Estimates from a network trained on simulations for possibly hypothetical materials:

ML-r2SCAN predicts that LaTi2Fe21Rh2 (R-3m) has a transverse contraction ratio of 0.298. ML-r2SCAN gives Sc6C2O (Pnnm) a transverse contraction ratio of 0.244. ML-r2SCAN gives BaNiGa2Sn (Imm2) a transverse contraction ratio of 0.280. ML-r2SCAN predicts that Ba2CoZn (Amm2) has a transverse contraction ratio of 0.306. ML-r2SCAN+rVV10 predicts that LaSrAu2Bi2 (P-3m1) has a transverse contraction ratio of 0.300. ML-r2SCAN gives K2Ca3Co8Ge10C2 (Cm) a transverse contraction ratio of 0.236. ML-r2SCAN gives MnCa9Sn2 (P4/mmm) a transverse contraction ratio of 0.210. ML-r2SCAN predicts that AgBSeS (Cc) has a transverse contraction ratio of 0.343. ML-r2SCAN+rVV10 predicts that La6BiN5 (C2/m) has a transverse contraction ratio of 0.291. ML-r2SCAN predicts that H3BS3 (Pnma) has a transverse contraction ratio of 0.292. ML-r2SCAN gives K2ScTaGe2H4Pt3 (R3) a transverse contraction ratio of 0.287. ML-r2SCAN gives CaMgAg4In2 (R-3m) a transverse contraction ratio of 0.366. ML-r2SCAN gives AlCo2 (P63/mmc) a transverse contraction ratio of 0.330. ML-r2SCAN predicts that Ti3GaC (Pm-3m) has a transverse contraction ratio of 0.239. ML-r2SCAN predicts that SrMgIr (Pnma) has a transverse contraction ratio of 0.293. ML-r2SCAN predicts that MgZr3Ta3AlNi4 (P-62m) has a transverse contraction ratio of 0.330. ML-r2SCAN+rVV10 predicts that Te8F7NO6 (P21/m) has a transverse contraction ratio of 0.283. ML-r2SCAN+rVV10 predicts that BiV2Se4 (P4/nnc) has a transverse contraction ratio of 0.264. ML-r2SCAN predicts that Sm2SbMg2 (I4/mmm) has a transverse contraction ratio of 0.259. ML-r2SCAN gives Mg3InGaO6 (Cm) a transverse contraction ratio of 0.316. ML-r2SCAN gives BeAlF5 (C2/c) a transverse contraction ratio of 0.231. ML-r2SCAN predicts that Sc6Fe5In (Immm) has a transverse contraction ratio of 0.323. ML-r2SCAN gives PdPtRh4C2N4 (P4) a transverse contraction ratio of 0.347. ML-r2SCAN gives RbB3O5 (P212121) a transverse contraction ratio of 0.244.